hexagonal HfSi2 (P6_222), neutral Hf vacancy defect (Vac_Hf), in the hafnium-rich limit | ML-r²SCAN | energy of formation: 4.16 eV
tetragonal Ba3HfTa2O10 (P4_1) | ML-r2SCAN+rVV10 | E_form: -3.46 eV per atom
hexagonal Ir (P6_3/mmc), Sb at infinite dilution | ML-r²SCAN | enthalpy of dissolution of the solute from its elemental form: 1.34 eV
InGaO3 (P63/mmc), Au on Ga's site | ML-r2SCAN with HSE06 band edges (remark: further charges may be stable) | charge-state transition level (+1/0) referenced to the VBM: 1.52 eV
W6SeSO24 (Fmm2) | ML-r²SCAN | average LTC at 300 K excluding isotope scattering, from r2SCAN Boltzmann transport calculations: 3.5 W m-1 K-1
Cs2RbPaS4 (P2/m), Rb on Pa's site | ML-HSE (remark: further charges may be stable) | charge-state transition level (0/−1) referenced to the VBM: 0.76 eV
interface of In0.3125Ga0.6875Sb with Al0.9375Ga0.0625Sb, pseudomorphic on InAs(110) | ML-HSE06 with spin–orbit coupling (remark: this method failed a lab check) | VBM of In0.3125Ga0.6875Sb relative to Al0.9375Ga0.0625Sb: 0.53 eV
a-Hf0.71Si0.2Zr0.09O2 | ML-r2SCAN+rVV10 (remark: a learned potential made the glass) | modulus of elasticity: 129 GPa
trigonal Mg6ZnCdIn2 (P3m1) | ML-r²SCAN | bulk modulus: 45.7 GPa
rhombohedral CsBe2(BO3)F2 (R-3c), B–Be exchange defect, charge: 0 | ML-r²SCAN | formation energy of a close antisite pair: 1.60 eV
amorphous Si70Al23Ba7 oxynitride with 36% N | ML-r2SCAN with HSE06's shift (remark: a learned potential made the glass; this method failed a lab check) | estimated Tauc optical gap: 5.32 eV
K2AgSb (Cmcm), Sc on Sb's site | ML-HSE (remark: further charges may be stable) | charge-state transition level (+1/0) referenced to the VBM: 0.62 eV
TiS2/monolayer MoSSe (Se side down) | ML-r2SCAN+rVV10 with HSE06 band edges (remark: this method failed a lab check) | n-type barrier height: 1.81 eV
P2/c InNbO4(010) on P3121 GeO2(10-10) | ML-r2SCAN+rVV10 with HSE06 band edges | VBM of InNbO4 relative to GeO2: 0.25 eV
AlGaAs2 (110) contacted by TaPd3 | ML-r2SCAN with HSE06 band edges (remark: this method failed a lab check) | n-type barrier height: 0.88 eV
SnSb2Te4 (0001)/As2O5 (100) junction | ML-r2SCAN+rVV10 with HSE06 band edges | VBM of SnSb2Te4 relative to As2O5: 3.55 eV
In11VW12O48 (Cmmm), (150) surface | ML-RPBE | DFT-RPBE HCOO adsorption energy: -1.37 eV
glassy Si–B–Ba–O–N (34.5 at.% Si, 4.2 at.% B, 2.9 at.% Ba, 18.7 at.% O and 39.7 at.% N) | ML-r2SCAN with HSE06's shift (remark: a learned potential made the glass; this method failed a lab check) | estimated Tauc optical gap: 4.65 eV
V2ZrSn (Fm-3m), neutral V vacancy, V-rich | ML-r²SCAN | energy of formation: 1.16 eV
orthorhombic NiPO4 (Cmcm) | ML-HSE | estimated energy gap: 0.11 eV
rhombohedral KAg2InCl6 (R3) | ML-r2SCAN+rVV10 | electron effective mass m*: 0.43 mₑ
ZrSiO4 (101)/NiAl (110) interface | ML-r2SCAN+rVV10 (remark: this method failed a lab check) | ideal work of separation (W_sep): 1.28 J/m^2
amorphous B39Al33Sc28 oxide | ML-r2SCAN+rVV10 (remark: a learned potential made the glass) | energy of formation from the elements: -3.13 eV per atom
hexagonal Ta2PdMn3(10-10) surface (P6_3/mmc) | ML-GGA-PBEsol | workfunction: 4.41 eV
tetragonal Mg2HfO4(100) surface (P4_2/ncm) | ML-r²SCAN | E_vac − E_VBM: 6.43 eV
CaBeH2I2 (P-1), (010) surface, from the bulk band edges | ML-HSE | E_vac − E_VBM: 6.78 eV
cubic Li4Al3Si3O12Br (P-43n), T/K = 300 | ML-r²SCAN | lattice thermal conductivity without isotope scattering: 7.4 W m-1 K-1
PbSe (100)/cubic La2O3 (110) junction | ML-r2SCAN+rVV10 with HSE06 band edges | VBM of PbSe relative to La2O3: 2.25 eV
LiAgSn3S4 (R3m) | ML-r²SCAN | ε_∞ (r2SCAN): 10.7
CaCN2 (11-20) on top of cubic TaN (100) | ML-r2SCAN+rVV10 (remark: this method failed a lab check) | separation work: 1.08 J/m^2
triclinic InV2O6 (P-1) | ML-r2SCAN+rVV10 | m_h: 7.6 mₑ
monoclinic CH3SiH3AlO2·H2O (P2_1) | ML-r2SCAN and r2SCAN+rVV10 | ε_∞: 2.31